| Compound | Space group | Method | Result |
|---|---|---|---|
| Cl8 Mg2 Sn1 | C2/m | ML-r2SCAN+rVV10 shifted to the HSE06 gap | birefringence at long wavelengths 0.059 |
| Ga4 Ge1 Sb2 Se1 | I-42m | ML-r2SCAN+rVV10 and r2SCAN | electron polaron binding 1 meV |